Learned estimates of DFT results for possibly hypothetical materials (not calculations):

Compound & Method & Interface energy per unit area [J/m²] \\
\hline
HfC on 6H-SiC(0001) & ML-r2SCAN meta-GGA & 1.8 \\
film of AuGa on Cd2SeTe(001) & ML-r2SCAN meta-GGA & 0.5 \\
film of PdTe2 on AlN(10-10) & ML-r2SCAN meta-GGA & 2.0 \\
Zr5Te4 on Si(001) & ML-r2SCAN meta-GGA & 0.7 \\
ZrRu2 on GaN(0001) & ML-r2SCAN meta-GGA & 0.5 \\
ZrCu5 on 4H-SiC(0001) & ML-r2SCAN meta-GGA & 1.4 \\
Ta3Sb on Ga2AsSb(110) & ML-r2SCAN meta-GGA & 0.9 \\
film of YC2 on AlGaAs2(001) & ML-r2SCAN meta-GGA & -0.2 \\